| crystal | space group | functional | estimated band gap [eV] |
|---|---|---|---|
| Cs3KGeP4S12 | Cm | ML-r²SCAN+rVV10 | 2.53 |